Surrogate-model predictions

Q: What does ML-predicted r2SCAN+rVV10 give for cubic PdCu₃(110) deposited on B2 TiTc(100)?
A: The W_sep is 3.82 J/m².

Task: estimate the ML-predicted r2SCAN+rVV10 result for P63/mmc Cd(10-11) on P63/mmc Tm(0001).
Answer: W_sep 2.31 J/m²

Task: estimate the ML-predicted r2SCAN+rVV10 result for tetragonal PaAs₂(001) deposited on cubic YH₂(110).
Answer: W_sep 1.39 J/m²

Q: What does ML-predicted r2SCAN+rVV10 give for cubic ZrIr₃(100) deposited on monoclinic Y₂Si₂O₇(110) (remark: this method failed a lab check: work of separation)?
A: The W_sep is 1.59 J/m².

Q: What does ML-predicted r2SCAN+rVV10 give for B-type pentoxide-structured Nb₂O₅(111) with a Zn(0001) overlayer (remark: this method failed a lab check: a work of adhesion's change between two substrates)?
A: The W_sep is 0.47 J/m².

Q: What does ML-predicted r2SCAN+rVV10 give for L12 VRh₃(100) deposited on cubic CuI(100) (remark: this method failed a lab check: work of separation)?
A: The W_sep is 2.04 J/m².

Q: What does ML-predicted r2SCAN+rVV10 give for rhombohedral MgCN₂(01-12) deposited on cubic MgTe₂(100)?
A: The W_sep is 0.39 J/m².

Q: What does ML-predicted r2SCAN+rVV10 give for Fd-3m SrPd2(111) on I4/mcm TiSb2(112)?
A: The W_sep is 2.34 J/m².

Task: estimate the ML-predicted r2SCAN+rVV10 result for MAX-phase Ti₂GaN(0001) deposited on cubic GaP(100) (remark: this method failed a lab check: work of separation).
Answer: W_sep 3.45 J/m²

Task: estimate the ML-predicted r2SCAN+rVV10 result for orthorhombic Zr₂Se(100) deposited on trigonal La₂O₂S(0001) (remark: this method failed a lab check: work of separation).
Answer: W_sep 0.88 J/m²

Task: estimate the ML-predicted r2SCAN+rVV10 result for hexagonal Sr(10-11) deposited on orthorhombic MgSiN₂(100) (remark: this method failed a lab check: work of separation).
Answer: W_sep 1.68 J/m²

Task: estimate the ML-predicted r2SCAN+rVV10 result for rhombohedral Bi₂Te₂S(0001) deposited on orthorhombic Ag₃AsS₄(010).
Answer: W_sep 0.3 J/m²

Task: estimate the ML-predicted r2SCAN+rVV10 result for P21/c As2Se3(010) on Pm-3m BaZrO3(110).
Answer: W_sep 0.58 J/m²

Task: estimate the ML-predicted r2SCAN+rVV10 result for P-3m1 Li2CeP2(0001) on P-6m2 GaSe(0001).
Answer: W_sep 0.26 J/m²

Task: estimate the ML-predicted r2SCAN+rVV10 result for Cc Ga2Se3(010) on F-43m InAs(110).
Answer: W_sep 0.62 J/m²

Task: estimate the ML-predicted r2SCAN+rVV10 result for fcc Cu(110) deposited on trigonal La₂O₂Se(0001) (remark: this method failed a lab check: work of separation).
Answer: W_sep 1.34 J/m²

Task: estimate the ML-predicted r2SCAN+rVV10 result for C15 NdPt₂(100) deposited on cubic Ca(100).
Answer: W_sep 2.53 J/m²

Task: estimate the ML-predicted r2SCAN+rVV10 result for La(111) on Nb-ended NbB2(0001) (aluminium diboride structure) (remark: this method has passed no lab check, and failed one on pairs that react).
Answer: W_sep 3.07 J/m²

Task: estimate the ML-predicted r2SCAN+rVV10 result for P4/mbm YB4(001) on Pm-3n Cr3Si(100).
Answer: W_sep 3.98 J/m²

Q: What does ML-predicted r2SCAN+rVV10 give for B2 PrMg(111) deposited on B2 TbMg(111)?
A: The W_sep is 2.46 J/m².

Q: What does ML-predicted r2SCAN+rVV10 give for P4/mbm YB4(110) on R3m InSe(0001) (remark: this method failed a lab check: work of separation)?
A: The W_sep is 1.03 J/m².

Task: estimate the ML-predicted r2SCAN+rVV10 result for hexagonal InN(11-20) deposited on orthorhombic BaPdS₂(110).
Answer: W_sep 0.96 J/m²

Task: estimate the ML-predicted r2SCAN+rVV10 result for orthorhombic GeAsSe(001) deposited on tetragonal CaMoO₄(001).
Answer: W_sep 0.35 J/m²

Task: estimate the ML-predicted r2SCAN+rVV10 result for Na(110) on Ti-ended Ti2GaC(0001) (211 MAX structure) (remark: this method has passed no lab check, and failed one on pairs that react).
Answer: W_sep 1.39 J/m²

Q: What does ML-predicted r2SCAN+rVV10 give for orthorhombic CrB(111) deposited on hexagonal Co(0001)?
A: The W_sep is 4.55 J/m².

Task: estimate the ML-predicted r2SCAN+rVV10 result for bcc Cr(110) deposited on fcc Ni(100).
Answer: W_sep 5.36 J/m²

Task: estimate the ML-predicted r2SCAN+rVV10 result for paratellurite-structured TeO₂(101) with a Pb(001) overlayer (remark: this method failed a lab check: a work of adhesion's change between two substrates).
Answer: W_sep 0.37 J/m²

Task: estimate the ML-predicted r2SCAN+rVV10 result for hexagonal CaIn₂P₂(0001) deposited on rhombohedral NaInSe₂(10-11).
Answer: W_sep 1.15 J/m²

Task: estimate the ML-predicted r2SCAN+rVV10 result for Fd-3m Ti2C(110) on P42/mnm V8N(110).
Answer: W_sep 4.46 J/m²

Q: What does ML-predicted r2SCAN+rVV10 give for cubic CoSi(111) deposited on M'-GdTaO₄(010) (remark: this method failed a lab check: work of separation)?
A: The W_sep is 1.16 J/m².

Q: What does ML-predicted r2SCAN+rVV10 give for hexagonal LaCu₂(0001) deposited on hexagonal WS₂(0001) (remark: this method failed a lab check: work of separation)?
A: The W_sep is 1.16 J/m².

Q: What does ML-predicted r2SCAN+rVV10 give for tetragonal Nb₃Si₂(100) deposited on orthorhombic Ag₂GeS₃(110) (remark: this method failed a lab check: work of separation)?
A: The W_sep is 3.19 J/m².